Surrogate-model predictions

- monoclinic hafnium oxide in P21/c, monoclinic, Co_i–Al_Hf: ML-estimated HSE (remark: shallow levels aren't counted) transition level above valence band (0/-1) 4.34 eV